Machine-learning estimates, not calculations

When a defect pair of W replacing Al and As replacing O in corundum (alumina) is calculated with estimated HSE06 (remark: shallow levels aren't counted), the charge-state transition level (3+/2+) referenced to the VBM is 1.52 eV. We ran ML-r2SCAN on I migration by the vacancy mechanism in SiC in P63mc (4H, on C's site, paired with a vacancy of C, charge -1) and found that its migration barrier is 4.22 eV. When a defect pair of La replacing Hf and F replacing O in monoclinic hafnium oxide is calculated with ML-predicted HSE06 (remark: shallow levels aren't counted), the charge-state transition level (0/2-) referenced to the VBM is 5.6 eV. We ran ML-estimated HSE06 on a defect pair of a H interstitial defect and C replacing O in zinc oxide (remark: shallow levels aren't counted) and found that its charge-state transition level (+/0) referenced to the VBM is 1.02 eV. When interstitial C next to interstitial Li in diamond cubic Si in Fd-3m is calculated with ML-estimated HSE06 (remark: shallow levels aren't counted), the charge-state transition level (0/-) referenced to the VBM is 1.05 eV. When a defect pair of a B-site vacancy and I replacing N in h-boron nitride is calculated with ML-predicted HSE06, the binding energy Eb (energy cost of separating the pair) for I_N²⁺ + V_B⁻ → (I_N-V_B)⁺ is 6.87 eV. We ran estimated HSE06 on a defect pair of a Be interstitial defect and Na replacing Ga in gallium nitride and found that its binding energy Eb (energy cost of separating the pair) for Na_Ga⁻ + Be_i²⁺ → (Na_Ga-Be_i)⁺ is 2.38 eV. We ran ML-HSE06 on a defect pair of an O-site vacancy and Sn replacing Si in low quartz (silica) and found that its binding energy Eb (energy cost of separating the pair) for neutral pair from neutral constituents is 1.89 eV. We ran ML-estimated HSE06 on a defect pair of Ta replacing Y and P replacing Y in cubic yttrium oxide (remark: shallow levels aren't counted) and found that its charge-state transition level (-/2-) referenced to the VBM is 4.88 eV. We ran ML-r2SCAN on Ti migration by the interstitial mechanism in C in Fd-3m (diamond-cubic, charge +2) and found that its migration barrier is 1.43 eV. We ran estimated HSE06 on a defect pair of Na replacing Ti and Mo replacing Ti in rutile (titanium dioxide) (remark: shallow levels aren't counted) and found that its charge-state transition level (-/2-) referenced to the VBM is 2.53 eV. We ran ML-predicted r2SCAN on Au hopping between interstitial positions in monoclinic zirconia in No. 14 (+2 charge state) and found that its migration barrier is 3.13 eV.